Neural-network predictions for real and hypothetical materials (not simulated directly):

compound & functional & remark & electron barrier from the first layer into the second [eV] \\
\hline
interface of In$_x$Ga$_{1-x}$As (x = 0.25) with Al$_x$Ga$_{1-x}$P (x = 0.5) (substrate: Al$_{0.25}$Ga$_{0.75}$P(001)) & ML-HSE06 + spin-orbit coupling & this method failed a lab check & 0.1 \\
interface of In$_{0.8125}$Al$_{0.1875}$As$_{0.5625}$P$_{0.4375}$ with indium phosphide (substrate: GaAs(001)) & ML-HSE06 + spin-orbit coupling & this method failed a lab check & 0.0 \\
interface of In$_x$Ga$_{1-x}$As (x = 0.5) with gallium arsenide (substrate: GaSb(001)) & ML-HSE06 + spin-orbit coupling & this method failed a lab check & 0.1 \\
GaAs0.25Sb0.75/AlSb on GaSb(001) & ML-HSE06 + spin-orbit coupling & this method failed a lab check & 0.7 \\
interface of Hg$_{0.125}$Mg$_{0.875}$S$_{0.75}$Te$_{0.25}$ with Al$_x$Ga$_{1-x}$Sb (x = 0.5) (substrate: Zn$_{0.25}$Cd$_{0.75}$Se(001)) & ML-HSE06 + spin-orbit coupling & this method failed a lab check & 0.5 \\
interface of Si$_{1-x}$Ge$_x$ (x = 0.46875) with tin (substrate: Si$_{0.5}$Ge$_{0.5}$(110)) & ML-HSE06 + spin-orbit coupling & this method failed a lab check & -0.2 \\
interface of gallium antimonide with In$_{0.1875}$Ga$_{0.8125}$As$_{0.375}$Sb$_{0.625}$ (substrate: In$_{0.375}$Al$_{0.625}$As(001)) & ML-HSE06 + spin-orbit coupling & this method failed a lab check & -0.3 \\
interface of In$_{0.5625}$Al$_{0.125}$Ga$_{0.3125}$Sb with indium arsenide (substrate: InAs(001)) & ML-HSE06 + spin-orbit coupling & this method failed a lab check & -0.9 \\
GaAs0.9375P0.0625/Al0.25Ga0.75As0.875P0.125 on AlAs0.9375P0.0625(001) & ML-HSE06 + spin-orbit coupling & this method failed a lab check & 0.2 \\
interface of In$_x$Ga$_{1-x}$N (x = 0.1875) with gallium nitride (substrate: Al$_{0.375}$Ga$_{0.625}$N(0001)) & ML-HSE06 + spin-orbit coupling & this method failed a lab check & 0.6 \\
interface of CdS$_{1-x}$Te$_x$ (x = 0.3125) with In$_{0.375}$Al$_{0.5625}$Ga$_{0.0625}$As (substrate: InP(001)) & ML-HSE06 + spin-orbit coupling & this method failed a lab check & 0.6 \\
interface of Si$_{1-x}$Ge$_x$ (x = 0.9375) with Si$_{1-x}$Ge$_x$ (x = 0.46875) (substrate: Si(001)) & ML-HSE06 + spin-orbit coupling & this method failed a lab check & -0.2 \\
In0.4375Al0.4375Ga0.125Sb/AlAs0.1875Sb0.8125 on Al0.9375Ga0.0625Sb(110) & ML-HSE06 + spin-orbit coupling & this method failed a lab check & 0.1 \\
interface of Al$_{0.5625}$Ga$_{0.4375}$As$_{0.8125}$Sb$_{0.1875}$ with germanium (substrate: GaAs(001)) & ML-HSE06 + spin-orbit coupling & this method failed a lab check & -0.2 \\
In0.1875Al0.8125As0.0625Sb0.9375/In0.1875Ga0.8125As0.25Sb0.75 on In0.125Al0.875Sb(110) & ML-HSE06 + spin-orbit coupling & this method failed a lab check & -1.1 \\
In0.75Ga0.25As0.875Sb0.125/Al0.125Ga0.875Sb on GaSb(001) & ML-HSE06 + spin-orbit coupling & this method failed a lab check & 0.9 \\